These calculated values have been blurred a little, so none is exact.

The entry for a Mo Σ11(113) GB with one vacancy at the open site and one at the compressed site records the approximate DFT-r2SCAN segregation energy per defect as about -2.89 eV.
The approximate r2SCAN (VASP, on a learned potential's structure, cutoff ev: 450, mesh ang: 32, semicore: True) number for the segregation energy per defect of a Σ27(115) rhodium grain boundary with phosphorus occupying interstice 1 is -1.9 eV.
This section concerns a Σ13(510) Mo grain boundary with O at interstitial site 1 and O substituted at the loose site, whose segregation energy per defect in approximate DFT-r2SCAN is about -1.91 eV.
The value we adopt for the approximate LDA (VASP, on a learned potential's structure, mesh ang: 32) segregation energy per defect of the O-doped Ru (31-40) GB (interstitial site 1) is about -1.87 eV.
The short answer is that the approximate r2SCAN (Ansatz, on a learned potential's structure, mesh ang: 32) segregation energy per defect for a Σ9(221) coincidence-site-lattice boundary in rhodium hosting sulfur in interstitial cavity no. 1 is -1.4 eV.
Density functional theory with approximate r2SCAN (VASP, on a learned potential's structure, cutoff ev: 450, mesh ang: 32, semicore: True) puts the segregation energy per defect for a Σ9(221) coincidence-site-lattice boundary in rhodium hosting oxygen in interstitial cavity no. 1 at about -1.3 eV.
Result for the C-doped Ru (10-11) GB (interstitial site 2), approximate LDA (VASP, on a learned potential's structure, mesh ang: 32) level, segregation energy per defect: -0.68 eV.
Note that the approximate r2SCAN (Ansatz, relaxing) segregation energy per defect for a Σ7(123) grain boundary in Rh with H at interstitial site 1, S at interstitial site 3, substitutional H at the loose site and substitutional P at the tight site is -1.12 eV.
For the segregation energy per defect of a Σ27(115) grain boundary in Cu (structure 2) with S at interstitial site 1, approximate r2SCAN (VASP, on a learned potential's structure, cutoff ev: 450, mesh ang: 32) yields 0.0 eV.
Result for a Σ5(310) grain boundary in Mo with C in hole 1 and O in hole 2 and C for its tight atom, approximate r2SCAN (Ansatz, on a learned potential's structure, grain ang: 15, mesh ang: 32, relaxed ang: 10) level, segregation energy per defect: about -2.00 eV.
According to approximate r2SCAN (VASP, on a learned potential's structure, cutoff ev: 450, mesh ang: 32, semicore: True), the segregation energy per defect for a Σ3(111) grain boundary in W with P for its tight atom, in a 2-fold cell equals -2.16 eV.
Result for the Mo Σ19(116) GB with C_i at site 1, approximate DFT-r2SCAN level, segregation energy per defect: -2.7 eV.
